AlAuFe4 [Cmmm] / ML-hybrid DFT (HSE06) / estimated energy gap 0.00 eV
amorphous Si35La33Ta32 oxynitride with 40% N / ML-DFT (r2SCAN) (remark: a learned potential made the glass) / estimated band gap including tail states 2.82 eV
Y3B4Bi2 (10-10) surface [P-3m1] / ML-DFT (r2SCAN) / work function Φ 3.52 eV
Zr7NbP16O56 [P1] / ML-hybrid DFT (HSE06) / estimated energy gap 2.05 eV
Mo2Sr2N5 [Pmm2] / ML-DFT (r2SCAN) / G 48.5 GPa
orthorhombic HfSi2(010) on a triclinic HfZrO4(101) [baddeleyite (-101)] substrate / ML-r2SCAN+rVV10 with HSE06 band edges (remark: this method failed a lab check) / n-type Schottky barrier height 1.05 eV
amorphous germanium-tellurium-selenium (36 at.% Ge, 12 at.% Te and 52 at.% Se) / ML-r2SCAN+D3 (remark: a learned potential made the glass) / energy of formation -0.13 eV/atom
GaZn2AgPo4 (110) surface [I-42m] / ML-DFT (r2SCAN) / surface energy 0.24 J/m^2
Sc2MnSiRu2 [I4/mcm], (102) surface / ML-DFT (r2SCAN) / work function Φ 3.74 eV
InCaBr8 [P-1] / ML-r2SCAN+rVV10 / ΔE_f -1.01 eV/atom
Nb7CuO9 [P4/mmm] / ML-DFT (r2SCAN) / intraband plasma energy at the r2SCAN level 2.84 eV
Th4Sr2Cl13 [P-62m] / ML-DFT (r2SCAN) / estimated energy gap 0.05 eV
Ag(001) on ZnAl2O4(001) (spinel structure) / ML-r2SCAN+rVV10 (remark: this method failed a lab check) / interface separation energy 0.75 J/m^2
SrSnO3/CaHf0.25Ti0.75O3 heterostructure (substrate: YInO3(001)) / an ML model of a dielectric-dependent hybrid+SOC (remark: this method failed a lab check) / conduction-band offset (CaHf0.25Ti0.75O3 minus SrSnO3) 0.21 eV
cubic TiRu(111) on a h-YInO3(10-10) substrate / ML-r2SCAN+rVV10 with HSE06 band edges (remark: this method failed a lab check) / n-type Schottky barrier height 0.18 eV
calcium cyanamide (CaCN2) [R-3m], (01-12) slab, from the bulk band edges / ML-hybrid DFT (HSE06) / IP 5.51 eV
P12H20N2O2 [C2/c] / ML-r2SCAN+rVV10 / valence-band hole effective mass 3.7 m₀
Al4Ag4Er3 (103) surface [Immm] / ML-DFT (r2SCAN) / work function Φ 3.84 eV
Mg(0001)/single-layer MoSe2 junction / ML-r2SCAN+rVV10 with HSE06 band edges (remark: this method failed a lab check) / n-type Schottky barrier height 0.54 eV
GaNdGe2O7 [P2_1/c] / ML-DFT (r2SCAN) / ε(0) 10.8
a-Ge30Ti3.3O66.7 / ML-DFT (r2SCAN) (remark: a learned potential made the glass) / static relative permittivity ε_r 6.12
KTa0.25Nb0.75O3/Sr0.5Pb0.5Sn0.75Ge0.25O3 heterostructure (substrate: NdScO3(001)) / an ML model of a dielectric-dependent hybrid+SOC (remark: this method failed a lab check) / conduction-band offset (Sr0.5Pb0.5Sn0.75Ge0.25O3 minus KTa0.25Nb0.75O3) 0.39 eV
AlNa6BSb4 [P2_1/c], Sb_i / ML-hybrid DFT (HSE06) (remark: further charges may be stable) / E(0/1-) - E_VBM 0.70 eV
AuBiHf2 (111) surface [Fm-3m] / ML-DFT (PBEsol) / work function Φ 4.22 eV